Estimates for ideal, clean interfaces

ML-estimated r²SCAN+rVV10 predicts that AlF3(01−12) with a Ga(010) overlayer (remark: this method failed a lab check: a work of adhesion's change between two substrates) has a work of interfacial separation per unit area of 0.3 J m-2. ML-estimated r²SCAN+rVV10 gives the cubic V3Ge(100)/cubic YPd3(100) interface an interface separation energy of 3.9 J m-2. ML-estimated r²SCAN+rVV10 gives the rhombohedral TeO3(01-12)/orthorhombic OsP2(010) interface an interface separation energy of 2.6 J m-2. ML-estimated r²SCAN+rVV10 gives the cubic Li3Sb(100)/tetragonal Rb2HgO2(001) interface an interface separation energy of 0.9 J m-2. ML-estimated r²SCAN+rVV10 predicts that Pmn21 WTe2(001) on P-3m1 ZrTe2(0001) has an interface separation energy of 0.3 J m-2. ML-estimated r²SCAN+rVV10 gives the cubic NiAl(110)/cubic BaSnO3(100) interface (remark: this method failed a lab check: work of separation) an interface separation energy of 2.1 J m-2. ML-estimated r²SCAN+rVV10 predicts that the hexagonal ScAl3C3(0001)/monoclinic MnPS3(001) interface has an interface separation energy of 1.2 J m-2. ML-estimated r²SCAN+rVV10 predicts that the hexagonal Hf(0001)/hexagonal V2AlC(0001) interface has an interface separation energy of 4.6 J m-2. ML-estimated r²SCAN+rVV10 predicts that the hexagonal Mg(10-10)/hexagonal SrPd5(0001) interface has an interface separation energy of 3.9 J m-2. ML-estimated r²SCAN+rVV10 predicts that the cubic Yb(111)/cubic SrSe(100) interface (remark: this method failed a lab check: work of separation) has an interface separation energy of 0.8 J m-2. ML-estimated r²SCAN+rVV10 gives Pd(001) on LaGaO3(120) (orthorhombic perovskite structure) (remark: this method failed a lab check: a work of adhesion's change between two substrates) a work of interfacial separation per unit area of 1.4 J m-2. ML-estimated r²SCAN+rVV10 predicts that the tetragonal TiAlN2(001) [rock salt (100)]/cubic NiAl(110) interface has an interface separation energy of 2.4 J m-2. ML-estimated r²SCAN+rVV10 gives the cubic K(100)/tetragonal ZrAl3(001) interface an interface separation energy of 0.9 J m-2. ML-estimated r²SCAN+rVV10 gives Fm-3m Ag(110) on Pnma Pt3Ge2(100) an interface separation energy of 2.3 J m-2. ML-estimated r²SCAN+rVV10 gives C2/m NbTe2(20-1) on P21/m Ir4Si5(100) an interface separation energy of 1.1 J m-2. ML-estimated r²SCAN+rVV10 predicts that the cubic LiZn(111)/tetragonal NbGa3(112) interface has an interface separation energy of 1.8 J m-2. ML-estimated r²SCAN+rVV10 predicts that the hexagonal ThNi2(10-10)/cubic NiAl(110) interface has an interface separation energy of 3.8 J m-2. ML-estimated r²SCAN+rVV10 predicts that the cubic NdZn(100)/orthorhombic Bi2TeO5(100) interface (remark: this method failed a lab check: work of separation) has an interface separation energy of 2.8 J m-2. ML-estimated r²SCAN+rVV10 predicts that the cubic TiC(100)/orthorhombic FeAs2(101) interface (remark: this method failed a lab check: work of separation) has an interface separation energy of 2.3 J m-2. ML-estimated r²SCAN+rVV10 gives P63/mmc Re(0001) on P42/mnm GeO2(100) (remark: this method failed a lab check: work of separation) an interface separation energy of 1.8 J m-2. ML-estimated r²SCAN+rVV10 gives the cubic LiGa(110)/tetragonal FePd(101) interface an interface separation energy of 2.5 J m-2. ML-estimated r²SCAN+rVV10 gives Pb(111) on PtSi(011) (MnP structure) (remark: this method has passed no lab check, and failed one on pairs that react) a work of interfacial separation per unit area of 1.3 J m-2. ML-estimated r²SCAN+rVV10 predicts that the cubic VH2(111)/hexagonal WSe2(0001) interface (remark: this method failed a lab check: work of separation) has an interface separation energy of 0.3 J m-2. ML-estimated r²SCAN+rVV10 predicts that the trigonal Ni2In3(01-11)/orthorhombic Cs2Se3(110) interface (remark: this method failed a lab check: work of separation) has an interface separation energy of 0.6 J m-2.